Estimates from a network trained on simulations (not calculations):

With ML-r2SCAN+rVV10 with HSE06 band edges, we obtain for Zr2InN(0001)/HgF2(111), coincidence cell 2 (remark: this method failed a lab check) an electron injection barrier of -0.2 eV.
With ML-r2SCAN+rVV10 with HSE06 band edges, we obtain for Pm-3n Mo3Ga(110) on F-43m BeS(110) (remark: this method failed a lab check) an electron injection barrier of 1.5 eV.
Calculations on Au(111)/tetragonal GeO2(100) with ML-r2SCAN+rVV10 with HSE06 band edges (remark: this method failed a lab check) yield an electron injection barrier of -0.1 eV.
Calculations on AuSn4(110)/InSe(0001) [P63/mmc] with ML-r2SCAN+rVV10 with HSE06 band edges (remark: this method failed a lab check) yield an electron injection barrier of -0.2 eV.
With ML-r2SCAN+rVV10 with HSE06 band edges, we obtain for VIr3(100)/WO3(001) (remark: this method failed a lab check) an electron injection barrier of -0.9 eV.
Calculations on P6/mmm LaGa2(10-11) on P213 FeSi(100) with ML-r2SCAN+rVV10 with HSE06 band edges (remark: this method failed a lab check) yield an electron injection barrier of 0.8 eV.
With ML-r2SCAN+rVV10 with HSE06 band edges, we obtain for Nb(110)/InS(010) (remark: this method failed a lab check) an electron injection barrier of 0.7 eV.
Calculations on NbGe2(10-11)/t-ZrO2(001) with ML-r2SCAN+rVV10 with HSE06 band edges (remark: this method failed a lab check) yield an electron injection barrier of 1.3 eV.
With ML-r2SCAN+rVV10 with HSE06 band edges, we obtain for Hf3AlN(010)/Hf2N2S(0001), coincidence cell 2 (remark: this method failed a lab check) an electron injection barrier of -0.1 eV.
Calculations on I4/mmm WSi2(001) on Pbca ZnSb(010) with ML-r2SCAN+rVV10 with HSE06 band edges (remark: this method failed a lab check) yield an electron injection barrier of 0.6 eV.
With ML-r2SCAN+rVV10 with HSE06 band edges, we obtain for TaN(10-10) [P-6m2]/BiInO3(110) (remark: this method failed a lab check) an electron injection barrier of 1.5 eV.
Calculations on NbSe2(0001)/SrWO4(001) with ML-r2SCAN+rVV10 with HSE06 band edges (remark: this method failed a lab check) yield an electron injection barrier of 3.5 eV.
Calculations on Pm-3m Ni3Ge(110) on Fm-3m Li2Te(110) with ML-r2SCAN+rVV10 with HSE06 band edges (remark: this method failed a lab check) yield an electron injection barrier of 1.3 eV.
Calculations on LuMg(100)/LiF(100) with ML-r2SCAN+rVV10 with HSE06 band edges (remark: this method failed a lab check) yield an electron injection barrier of 3.7 eV.
Calculations on Fm-3m Au(100) on C2/m Sb2AsS2(20-1) with ML-r2SCAN+rVV10 with HSE06 band edges (remark: this method failed a lab check) yield an electron injection barrier of 0.4 eV.
Calculations on P4/mmm TiAl(101) on F-43m CdS(110) with ML-r2SCAN+rVV10 with HSE06 band edges (remark: this method failed a lab check) yield an electron injection barrier of -0.2 eV.